To the reader: each result here is what a machine-learned model estimates the named functional would give, not a calculation or measurement. Some random noise has been added.

ML-predicted r²SCAN dopant segregation energy for P substituting for Si placed at the Co (hcp)-on-SiGe(110) interface (remark: an idealized interface): about -1.2 eV.
The short answer is that the ML-predicted r²SCAN interfacial segregation energy (energy at the preferred interface site, taking the semiconductor interior as zero) for Zn on the Si sublattice at the interface that SiGe(100) forms with Ti₂N (remark: an idealized interface) is -1.4 eV.
As for the Mn interstitial where ScPt₃ meets Si(111) (remark: an idealized interface), the interface segregation energy (lowest-energy interface site minus semiconductor bulk site) with ML-predicted r²SCAN comes out at -1.6 eV.
ML-predicted r²SCAN puts the best-site segregation energy for the Ga-on-Si substitution at the interface that Si(111) forms with Ag₃Sb (relaxed from COD 1510041) (remark: an idealized interface) at -0.97 eV.
We consider the Sb-on-Si substitution at an interface site in the V₂B₃/Si(100) stack (remark: an idealized interface), for which the ML-predicted r²SCAN segregation energy (energy change on moving the dopant from inside the semiconductor to its most stable interface site) is -1.4 eV.
For the segregation energy of the Ge-on-Si substitution at the junction of Rh₃Se₈ and Si(100) (remark: an idealized interface), ML-predicted r²SCAN yields 0.51 eV.
If ML-predicted r²SCAN is used for one Pt atom in an interstitial position at the interface of Si(110) with an overlayer of Hf (remark: an idealized interface), the resulting interfacial dopant segregation energy is -3.2 eV.
[ML-predicted r²SCAN] The segregation energy per dopant atom for Zn at a site normally held by Si located at the SiGe(100)/Ru₂Si (Co2Si type) boundary (remark: an idealized interface) is -0.9 eV.
In ML-predicted r²SCAN, the bulk-to-interface transfer energy (dopant energy at the best interface site minus that in the semiconductor) associated with a single Sc interstitial sitting between the Ta₂Co film and the Si(100) surface (remark: an idealized interface) is -2.0 eV.
System: B at an interstitial site at the YZn (relaxed from COD 1541248)/Si(100) interface (remark: an idealized interface); functional: ML-predicted r²SCAN; interfacial dopant segregation energy: -3.6 eV.
We consider the Co interstitial at the YGa₆ (relaxed from COD 1523759)/SiGe(110) interface (remark: an idealized interface), for which the ML-predicted r²SCAN segregation energy per atom (most stable interface position minus a position inside the semiconductor) is -1.8 eV.
In the ML-predicted r²SCAN description of the Ga-on-Si substitution at the interface that SiGe(110) forms with NiSi (MnP type) (remark: an idealized interface), the bulk-to-interface segregation energy is about -0.3 eV.
At the ML-predicted r²SCAN level, the segregation energy per atom (most stable interface position minus a position inside the semiconductor) for an interstitial Pt atom at the plane of contact between ErZn₁₂ and SiGe(110) (remark: an idealized interface) is -2.79 eV.
Our ML-predicted r²SCAN estimate of the bulk-to-interface segregation energy for a substitutional In atom at the interface of Ge(100) with an overlayer of WSi₂ (remark: an idealized interface) is -0.73 eV.
